A fitted model's guesses for possibly hypothetical materials (not simulated directly)

* amorphous Zr38Zn33Ta29 oxide: ML-r2SCAN+rVV10 (remark: a learned potential made the glass) mass per unit volume 6.50 g/cc
* LiCoPtS4 in Imma: ML-r²SCAN effective mass of holes 2.37 m_0
* largely disordered CaPt deposited on a-SiO2: ML-r²SCAN (remark: a learned potential made the glass; this method failed a lab check) effective work function (EWF) 3.02 eV
* CuGa2O4 in Fd-3m, (311) slab: ML-RPBE energy of oxygen adsorption with the revised Perdew–Burke–Ernzerhof (RPBE) functional 2.14 eV
* a-La0.8Sm0.2O1.5/4H-SiC: ML-r2SCAN with hybrid band edges (remark: a learned potential made the glass; this method failed a lab check; 4f levels left out) electron barrier height -0.03 eV
* cubic SrHg(100) deposited on cubic ZnTe(100): ML-r2SCAN+rVV10 (remark: this method failed a lab check) work of separation (WoS) 1.41 J m-2
* ZnSi(SO4)3 in R3c, (11-20) slab: ML-r²SCAN VBM depth below vacuum 8.83 eV
* SnRu5In4 in P4/mmm: ML-r²SCAN shear modulus 86 GPa
* P63/mmc Cr2AlC(10-10) on Ia-3 Y2O3(110): ML-r2SCAN+rVV10 (remark: this method failed a lab check) work of separation (WoS) 1.13 J m-2
* amorphous GeMgLiOxNy (Ge:Mg:Li = 88:9:3, O:N = 60:40): ML-HSE (remark: a learned potential made the glass) predicted band gap including tail states 3.39 eV
* AlGaN2(10-10)/TiB interface: ML-r2SCAN with HSE06 band edges (remark: this method failed a lab check) electron barrier height 1.51 eV
* ordered Zn0.8Cd0.2Se in I-4: ML-r2SCAN+rVV10 predicted E_gap 1.64 eV
* cubic ScSb(100)/orthorhombic BiCuS2(001) stack: ML-r2SCAN+rVV10 with HSE06 band edges (remark: this method failed a lab check) electron barrier height -0.04 eV
* CsHg3F9 in P6/mmm: ML-r²SCAN predicted E_gap 0.00 eV
* YGd2W3 in P4/mmm: ML-r²SCAN plasma energy 3.66 eV
* MgZnTe2 in P-4m2, Pb on Te's site: an ML model of the study of a defect (r2SCAN+rVV10, against HSE06's band edges) (remark: further charges may be stable) E_form (mid-gap Fermi level, growth conditions favoring the defect) 2.56 eV
* Th3TaN4 in Pm-3m: ML-r²SCAN average linear thermal expansion coefficient at 300 K 7.2 ppm/°C
* Mn5In2Si3SnO16 in Ia-3d: ML-r2SCAN+U K_0 155 GPa
* monoclinic SrAl4O7(110)/rhombohedral RbYS2(10-14) interface: ML-r2SCAN+rVV10 with HSE06 band edges valence band discontinuity ΔE_v (positive if higher in the film) -1.68 eV
* CaMnSiS4 in Cmcm, (011) slab: an ML model of the study of adsorption in HSE06 (starting from r2SCAN's structures) adsorption energy E_ads of H at the HSE06 level 1.02 eV
* RbSmF4 in Pnma: ML-r²SCAN (remark: 4f levels left out) predicted E_gap 7.62 eV
* NaTa0.5Nb0.5O3/KTaO3, (001) orientation, at the in-plane lattice constant of SrTiO3: an ML model of a dielectric-dependent hybrid+SOC (remark: this method failed a lab check) conduction band discontinuity ΔE_c (positive if higher in the second layer) -0.06 eV
* Al0.1875Ga0.8125As0.875P0.125/GaAs, (001) orientation, at the in-plane lattice constant of GaP: ML-HSE06+SOC (remark: this method failed a lab check) conduction band discontinuity ΔE_c (positive if higher in the second layer) -0.03 eV
* MoBe3 in Pm-3m, (221) slab: ML-r²SCAN E_vac − E_F 4.60 eV